At the ML-r²SCAN+U+rVV10 shifted to the HSE06 gap level, NiFr3Cl5 (P-1) shows a reciprocal dispersive power of 41.
According to ML-r²SCAN+rVV10, Ta6N5 (C2/m) has a magnetic moment of 0.00 μ_B/atom.
At the ML-r²SCAN+rVV10 level, Ti9La3Te5N7 (C2/m) shows an energy of the lowest plasmon mode of 16 eV.
According to ML-r²SCAN, PtCa3Ba (Pm-3m) has a cohesive energy per atom of 3.2 eV per atom.
At the ML-r²SCAN level, kappa-phase FeW4Hf9 shows a C13 of 109 GPa.
According to ML-r²SCAN, CuPtMg2La (I4mm) has an interband ε_2 at 0.5 eV of 80.
At the ML-r²SCAN level, Zn2Ac (Imma) shows a largest principal value of ω_p of 4.0 eV.
According to ML-r²SCAN+rVV10, PbTi3O7(001) (P21/m) grown on 4H SiC(0001)A has an interface dipole Δ of 0.0 eV.
At the ML-r²SCAN level, Dy6Ga2Co6SiRu3 (R-3m) shows a hyperbolic window width of 0.00 eV.
At the ML-r²SCAN level, InZn3Ag4Ca2 (P-4m2) shows a density of states at the Fermi energy of 0.44 per eV per atom.
At the ML-r²SCAN level, TlAl7SbO12 (P1) shows a magnetic moment of 0.00 μ_B/atom.
According to ML-r²SCAN+rVV10 shifted to the HSE06 gap, C5H11CuNO7S (P21) has an ideal solar cell efficiency η (thickness L = 0.5 μm, direct absorption) of 0 %.
According to ML-r²SCAN, Co5Ta4Ti (P4/mmm) has a Young's modulus of 232 GPa.
According to ML-r²SCAN+rVV10, ScMn2 (P21/m) has an absolute DOS spin polarization at E_F of 0 %.
At the ML-r²SCAN level, TaIr3Al2 (Pmma) shows a speed of sound (transverse waves) of 2.8 km/s.
At the ML-r²SCAN shifted to the HSE06 gap level, Hf7Sr2O16 (R-3) shows an absorption threshold for vertical transitions at α = 10 μm⁻¹ of 6.6 eV.
At the ML-r²SCAN with spin–orbit coupling level, CaAgPbCl5 (C2/c) shows a spin splitting ΔE_VB of 0.0 meV.
At the ML-r²SCAN with HSE06 band edges level, a Sn antisite on the Ge site (Sn_Ge) in Mn2GeSnP4 (I-4) (at the chemical potential limit most favorable to the defect) (remark: further charges may be stable) shows a formation energy E_f of the defect with charge +2 for a Fermi level at the top of the valence band of 0.9 eV.
According to ML-r²SCAN, ZnIr2Ga5 (I4/mcm) has an interband ε_2 at 5 eV of 12.
At the ML-r²SCAN+rVV10 level, GaCuCaBa (R3m) shows a saturation magnetisation μ_0M_s of 0.03 T.
According to ML-r²SCAN+rVV10, Ru(0001) on SiO2(101) (α-cristobalite structure) has an interface distance d_int of 2.3 Å.
At the ML-r²SCAN level, Ir9Co3Nb2Ti8 (R-3m) shows an interband ε_2 at 1 eV of 33.
According to ML-r²SCAN+rVV10 shifted to the HSE06 gap, Si7H6N2S (P21/m) has an absorption threshold for vertical transitions at α = 10 μm⁻¹ of 3.3 eV.
At the ML-r²SCAN shifted to the HSE06 gap level, Ca2PtN2 (I4/mmm) shows a birefringence in the long-wavelength limit of 1.1.